Machine-learning estimates, not calculations

Crystal; Space group; System; Functional; Result
rutile SnO2; P42/mnm; nearest-neighbour configuration of Zn at a site normally held by Sn and a single Mg atom replacing Sn; ML-HSE06; binding energy, neutral complex from neutral partners 1.54 eV
HfZrO4; Pc; La_Hf-Zr_Hf pair, an ordered alloy; ML-HSE06; neutral complex dissociation energy 0.05 eV
wurtzite AlN; -; Ge_Al substitution next to Sb on the Al site; ML-estimated HSE06; binding energy (positive if they attract) (Ge_Al(-1) + Sb_Al(-1) → Ge_Al–Sb_Al(-2)) 0.7 eV
diamond cubic Si; Fd-3m; C replacing a Si atom next to an extra, interstitial Si atom; ML-predicted HSE06; binding energy (attraction positive) for C_Si(0) + Si_i(+2) → C_Si–Si_i(+2) 0.77 eV
zinc-blende CdTe; -; 1NN complex of the P_Te substitutional defect with the Be_Cd substitutional defect; surrogate HSE06; association energy for Be_Cd(0) + P_Te(-1) → Be_Cd–P_Te(-1) -0.05 eV
wurtzite ZnO; P63mc; nearest-neighbour configuration of an extra C atom between lattice sites and substitutional Si on the Zn site; ML-HSE06; binding energy of the pair in charge state +4 -1.8 eV
litharge-type SnO; -; nearest-neighbour pair of one Fe atom in place of a host Sn atom and the O monovacancy; surrogate HSE06; fixed-charge binding energy (q = +2) 0.23 eV
monoclinic HfO2; -; nearest-neighbor pair of Na substituting for Hf and Al replacing a Hf atom; ML-predicted HSE06; binding energy (positive if they attract) (Al_Hf(0) + Na_Hf(0) → Al_Hf–Na_Hf(0)) 1.46 eV
diamond (C); -; I substituting for C paired with interstitial Fe; surrogate HSE06; binding energy for E_F pinned at the valence band's top -2.81 eV
zinc-blende GaAs; F-43m; nearest-neighbour configuration of substitutional Y on the Ga site and the Sn-on-Ga substitution; ML-predicted HSE06; binding energy, neutral complex from neutral partners -0.01 eV
α-quartz SiO2; -; As_O-Lu_Si pair; ML-predicted HSE06; binding energy (positive if they attract) (As_O(+2) + Lu_Si(+1) → As_O–Lu_Si(+3)) 5.12 eV
α-Al2O3; -; single Mn interstitial directly beside the O interstitial; ML-predicted HSE06; binding energy (positive if they attract) (Mn_i(+1) + O_i(-2) → Mn_i–O_i(-1)) 1.72 eV
zinc-blende InP; -; nearest-neighbor pair of a vacant P site and Ga substituting for In; surrogate HSE06; energy released by the reaction Ga_In(0) + v_P(-1) → Ga_In–v_P(-1) -0.01 eV
baddeleyite (ZrO2); -; Ge_Zr substitutional defect and In occupying one Zr site on neighbouring sites; ML-estimated HSE06; energy gain upon Ge_Zr(-2) + In_Zr(-1) → Ge_Zr–In_Zr(-3) -0.18 eV
zinc-blende SiC; -; single Se atom replacing Si and P at a site normally held by C side by side; ML-predicted HSE06; binding energy for all-neutral constituents 0.51 eV
rock-salt MgO; -; La_Mg-La_Mg complex; estimated HSE06; Fermi-level-dependent binding energy at the valence band's top -0.45 eV
zircon-type HfSiO4; -; Lu on the Hf site beside K on the Si site; ML-HSE06; binding energy associated with K_Si(+2) + Lu_Hf(-1) → K_Si–Lu_Hf(+1) 0.82 eV
alpha-BeO; -; complex of yttrium at a beryllium site and a C_i interstitial; ML-estimated HSE06; charge-neutral pair binding energy 4.18 eV
cubic Y2O3; Ia-3; complex of Na at an Y site and interstitial H; ML-estimated HSE06; energy gain upon Na_Y(-1) + H_i(+1) → Na_Y–H_i(0) 0.76 eV
zinc-blende GaP; F-43m; Sc substituting for Ga as a nearest neighbour of substitutional C on the P site; surrogate HSE06; binding energy of the pair in charge state -1 0.12 eV
rutile TiO2; -; Se on O's site next to interstitial Na; surrogate HSE06; binding energy (positive if they attract) (Se_O(+2) + Na_i(+1) → Se_O–Na_i(+3)) 0.03 eV
InGaZnO4; P2/m; Re-on-Ga substitution and an extra Li atom between lattice sites side by side, an ordered alloy; estimated HSE06; binding energy (positive if they attract) (Fermi level at the valence band's top) -2.3 eV
molybdenite (MoS2); P63/mmc; Si at a site normally held by Mo directly beside the N-on-S substitution; ML-estimated HSE06; binding energy (positive if they attract) (N_S(-1) + Si_Mo(-1) → N_S–Si_Mo(-2)) -0.27 eV
wurtzite GaN; P63mc; C at an interstitial site in the first coordination shell of In on the Ga sublattice; ML-estimated HSE06; fixed-charge binding energy (q = +2) 0.09 eV